According to ML-DFT-r2SCAN, Y2NiRu3 (R-3m) has a width of the hyperbolic region of 0.00 eV. At the ML-DFT-r2SCAN level, Pd4P (I-42m) shows an imaginary part of the interband dielectric function at 1.5 eV of 24. At the ML-DFT-r2SCAN level, Y3Lu5Sc2Fe2O18 (R3c) shows a c_V(298 K) of 0.37 J g⁻¹ K⁻¹. At the ML-DFT-r2SCAN level, Sr2PdIn6 (P-3m1) shows a Pugh's ductility index (B/G) of 2.9.